Estimates only: a machine-learned model predicted what each named method would give, and no value below is a calculation or measurement. Some random noise has been added.

For the association energy (isolated defects minus complex) for neutral pair from neutral constituents for a cobalt interstitial complexed with a carbon interstitial in cubic AsB (No. 216), the ML-HSE06 hybrid DFT value is 1.9 eV.
Density functional theory with ML-HSE06 hybrid DFT puts the binding energy (positive if they attract) (between neutral defects) for the complex formed by Ti-site Sc and an interstitial H atom (Sc_Ti–H_i) in antiferrodistortive strontium titanium oxide at about 3.6 eV.
The ML-HSE06 hybrid DFT number for the pair binding energy (neutral defects, > 0 is attractive) of an Ag–Pd defect pair (Ag_i–Pd_Hf) in monoclinic ordered Hf0.5Zr0.5O2 (Pc, ordered alloy structure) is 5.75 eV.
[ML-HSE06 hybrid DFT] The binding energy (positive if they attract) (between neutral defects) for the H(i)–Cu(Ga) pair in gallium phosphide is 2.4 eV.
Here the Eb for neutral pair from neutral constituents (> 0 is attractive) for a Nb–Mo defect pair (Nb_Si–Mo_i) in 4H-silicon carbide (P63mc, no. 186) is given by ML-HSE06 hybrid DFT as 1.5 eV.
The ML-HSE06 hybrid DFT binding energy (neutral defects, positive if bound) for interstitial Nb next to interstitial Pd in HfO2 (Pca21) is 1.7 eV.
System: a defect pair of bromine at the oxygen position and a copper interstitial defect (Br(O)–Cu(i)) in tetragonal SnO; functional: ML-HSE06 hybrid DFT; complex binding energy (energy cost of separating the pair) for neutral pair from neutral constituents: -0.49 eV.
